Surrogate-model predictions:

K3LiScIn3Te8 (C2/c) / ML-r2SCAN+rVV10 / formation enthalpy: -0.97 eV/atom